README: all listed values are machine-learned estimates of what the stated method would give and should not be cited as calculations or measurements. Some random noise has been added.

ML-HSE06 predicts the neutral complex binding energy for a single F atom replacing Se and an interstitial Co atom on neighbouring sites in zinc-blende ZnSe to be about 0.76 eV.
Question: For Bi on the Ge sublattice where Os meets Ge(001) (remark: an idealized interface), what is the interface segregation energy (referenced to the dopant inside the semiconductor, negative if the best interface site attracts it) in ML-r2SCAN? Answer: -1.29 eV.
Modelling a layer of In(101) on a substrate of Al-ended γ-LiAlO2-type LiAlO2(101) with 0.67 ML of Cl sandwiched between them (remark: this method failed a lab check: a work of adhesion's change between two substrates) with ML-r2SCAN+rVV10, one finds that the interfacial work of separation is 1.49 J/m².
Estimated work of separation (relaxed, with the impurity staying on whichever surface gives the lower energy) for bixbyite-type In2O3(110) covered first with Cl impurities at 5.5e14 cm⁻² and then with Ni(001) (remark: this method failed a lab check: a work of adhesion's change between two substrates) (ML-r2SCAN+rVV10): 0.4 J/m2.
